Q: What does ML-hybrid DFT (HSE06) give for a Ti-on-Al substitution (Ti_Al) in tetragonal BaSr2AlO4F [I4/mcm] (remark: further charges may be stable)?
A: The transition level above valence band (0/-1) is 5.5 eV.

Q: What does ML-r2SCAN with HSE06 band edges give for Y on N's site in YAl3N4 [Pmn21] (remark: further charges may be stable)?
A: The transition level above valence band (0/-1) is 3.4 eV.

Task: estimate the ML-DD-RSH-CAM result for an As-on-Se substitution (As_Se) in monoclinic Ag2Al2Se3S [C2] (remark: further charges may be stable).
Answer: transition level above valence band (0/-1) 1.5 eV

Task: estimate the ML-hybrid DFT (HSE06) result for a Be-on-Al substitution (Be_Al) in tetragonal GaAlSb2 [I-42d] (remark: further charges may be stable).
Answer: transition level above valence band (0/-1) 0.0 eV

Task: estimate the ML-DD-RSH-CAM result for a Li-on-Be substitution (Li_Be) in monoclinic BeGeAsP [Cc] (remark: further charges may be stable).
Answer: transition level above valence band (0/-1) 0.0 eV

Q: What does ML-hybrid DFT (HSE06) give for an Al-on-Ge substitution (Al_Ge) in monoclinic CuGeSiP3 [Cc] (remark: further charges may be stable)?
A: The transition level above valence band (0/-1) is 0.0 eV.

Task: estimate the ML-r2SCAN+rVV10 with HSE06 band edges result for a Nb-on-Hf substitution (Nb_Hf) in orthorhombic HfMnS3 [Pnma] (remark: further charges may be stable).
Answer: transition level above valence band (0/-1) 1.4 eV

Q: What does ML-hybrid DFT (HSE06) give for N on Sb's site in YPtSb [F-43m] (remark: further charges may be stable)?
A: The transition level above valence band (0/-1) is 0.2 eV.

Task: estimate the ML-DD-RSH-CAM result for antisite Cd on the Te sublattice (Cd_Te) in trigonal Cd2TeS [P3m1] (remark: further charges may be stable).
Answer: transition level above valence band (0/-1) 1.5 eV

Task: estimate the ML-r2SCAN+rVV10 with HSE06 band edges result for the Al vacancy (V_Al) in monoclinic AlBrCl6 [P2_1] (remark: further charges may be stable).
Answer: transition level above valence band (0/-1) 1.5 eV

Task: estimate the ML-r2SCAN with HSE06 band edges result for an Al-on-Sn substitution (Al_Sn) in stannite-type Cu2MgSnS4 (remark: further charges may be stable).
Answer: transition level above valence band (0/-1) 0.1 eV

Q: What does ML-r2SCAN with HSE06 band edges give for a Fe-on-Nb substitution (Fe_Nb) in monoclinic GaNbO4 [C2/m] (remark: further charges may be stable)?
A: The transition level above valence band (0/-1) is 2.0 eV.